Surrogate-model predictions

Calculations on Co2Si (100) covered by Pt3Ge2 (101) with estimated r2SCAN+rVV10 yield an ideal work of separation of 3.78 J/m2.